Formula, Space group, Functional, "Maximum clamped-film piezoelectric constant e_31,f [C m⁻²]"
Mg4Te3S, Pmn21, ML-r²SCAN+rVV10 and r²SCAN, 0.312
Mg2TeS, P-4m2, ML-r2SCAN meta-GGA, 0.231
CoNiAsO6, P2, ML-PBEsol+U, 0.68
Cd4Se3S, R3m, ML-r2SCAN meta-GGA, 0.253
MnMg2Te3, Cc, ML-r²SCAN+rVV10 and r²SCAN, 0.119
Th3P4, I-43d, ML-r²SCAN+rVV10 and r²SCAN, 0.51
Zn2TeS, P-4m2, ML-r2SCAN meta-GGA, 0.050
Sr3Cr2TiO9, C2, ML-r²SCAN+U and HSE06, 0.95